Source of all values: a machine-learned model estimating the named method's output, not calculations or measurements. Some random noise has been added.

As for Zn at an interstitial site as a nearest neighbour of the B_Ti substitutional defect in TiO2 (I41/amd), the binding energy (drop in energy from two distant neutral defects to one neutral pair) with ML-HSE06 comes out at 4.07 eV.
We report the ML-HSE06 pair binding energy for one W atom in an interstitial position next to substitutional Bi on the S site in zinc-blende ZnS (remark: all defects neutral) as 3.3 eV.
At the ML-HSE06 level, the association energy (energy released on pairing, with all species neutral) for bulk 2H-WSe2 containing the As-on-Se substitution and the Ru-on-W substitution as nearest neighbours is 0.78 eV.
The ML-HSE06 prediction for the pairwise binding energy of the B-on-Ga substitution in the first coordination shell of Pd on the Ga sublattice in wurtzite GaN (remark: all defects neutral) is 1.23 eV.
At the ML-HSE06 level, the defect-pair binding energy for a complex of an interstitial Al atom and interstitial Ag at nearest-neighbour separation in θ-Al2O3 (remark: all defects neutral) is -0.8 eV.
In the ML-HSE06 description of a vacant Ca site with one Cl atom in an interstitial position as its nearest neighbour in CaF2 (Fm-3m), the binding energy (cost of moving the two defects far apart, all species neutral) is 4.3 eV.
For the nearest-neighbour configuration of Sb substituting for Mo and an empty Mo lattice site in bulk 2H-MoS2, the complex binding energy (sum of the two neutral formation energies minus that of the neutral pair) at the ML-HSE06 level of theory is 0.68 eV.
Note on the Cu_i defect and the Sc_i defect on neighbouring sites in rhombohedral LaAlO3 (remark: all defects neutral): defect-pair binding energy with ML-HSE06 is 0.09 eV.
The ML-HSE06 functional places the binding energy (neutral pair relative to its separate neutral parts, positive if bound) for the nearest-neighbour configuration of the Sn-on-Sc substitution and a single Hf interstitial in bixbyite Sc2O3 at 0.96 eV.
Turning to C substituting for O in the first coordination shell of a single Cu interstitial in rutile TiO2, the ML-HSE06 pair stabilization energy (energy saved by combining two neutral defects into a neutral complex) amounts to 2.1 eV.
For vanadium at an interstitial site and interstitial Na on neighbouring sites in HfO2 (P21/c), the neutral-pair binding energy (positive when the pair is more stable than its separate neutral parts) expected from ML-HSE06 is 0.7 eV.
The ML-HSE06 pair stabilization energy (energy saved by combining two neutral defects into a neutral complex) for an empty P lattice site and Ti substituting for In on neighbouring sites in zinc-blende InP is 0.5 eV.
For Si at a site normally held by O paired with an extra Na atom between lattice sites at nearest-neighbour distance in Ga2O3 (C2/m), the pairing energy (isolated neutral defects minus neutral pair, positive if bound) at the ML-HSE06 level of theory is 1.2 eV.
The value we adopt for the ML-HSE06 association energy (energy released on pairing, with all species neutral) of a single B atom replacing Zn adjacent to a vacancy left by a missing Se atom in zinc-blende ZnSe is 1.23 eV.
Method: ML-HSE06; property: pair binding energy; structure: substitutional Sc on the Zr site and a single vanadium atom replacing Si on neighbouring sites in zircon, ZrSiO4 (remark: all defects neutral); value: 5.2 eV.
